Estimated by a model fitted to DFT

## PtCoO$_2$(0001)/UO$_3$(100) stack
estimated r2SCAN+rVV10 results
remark: this method failed a lab check: work of separation
work of separation W$_{sep}$: 2.01 J m-2